Estimated by a model fitted to DFT

estimated HSE06 gives As on O's site next to interstitial Cr in cubic Sc2O3 in Ia-3 an E_b (As_O⁻¹ + Cr_i⁰ → (As_O-Cr_i)⁻¹, energy released on pairing) of 0.69 eV.
ML-estimated r²SCAN predicts that migration of the nickel interstitial in tetragonal titanium oxide TiO2 in I41/amd (anatase, q=+4) has a migration barrier of 1.21 eV.
ML-HSE06 gives a complex of a titanium-for-aluminum substitution and a tin-for-aluminum substitution in corundum (Al2O3) (remark: shallow levels aren't counted) a trap level E_t − E_v (-1/0) of 5.76 eV.
ML-HSE06 predicts that Ta migration by the vacancy mechanism in In2O3 in Ia-3 (bixbyite, on In's site, paired with a vacancy of In, charge -1) has a migration barrier of 3.09 eV.